Estimates for ideal, clean interfaces

hexagonal PdTe(0001) deposited on tetragonal Sn(110)
functional: surrogate r2SCAN+rVV10
ideal work of separation (W_sep): 1.98 J m-2

tetragonal Ti5Te4(110) deposited on rhombohedral Bi4Se3(0001)
functional: surrogate r2SCAN+rVV10
ideal work of separation (W_sep): 0.45 J m-2

hexagonal Mo2GaC(0001) deposited on trigonal SrGeTeO6(11-20)
functional: surrogate r2SCAN+rVV10
remark: this method failed a lab check: work of separation
ideal work of separation (W_sep): 3.28 J m-2

hexagonal TiB2(0001) deposited on monoclinic Zn2V2O7(021)
functional: surrogate r2SCAN+rVV10
remark: this method failed a lab check: work of separation
ideal work of separation (W_sep): 4.4 J m-2

cubic LaPd3(100) deposited on rhombohedral BaTiO3(11-20)
functional: surrogate r2SCAN+rVV10
remark: this method failed a lab check: work of separation
ideal work of separation (W_sep): 1.29 J m-2

body-centered cubic Li(100) deposited on L12 ScRh3(100)
functional: surrogate r2SCAN+rVV10
ideal work of separation (W_sep): 3.04 J m-2

tetragonal ZrH2(101) deposited on hexagonal Zr(0001)
functional: surrogate r2SCAN+rVV10
ideal work of separation (W_sep): 2.78 J m-2

Pm-3m ScAl3(110) on Fm-3m Cu(110)
functional: surrogate r2SCAN+rVV10
ideal work of separation (W_sep): 3.11 J m-2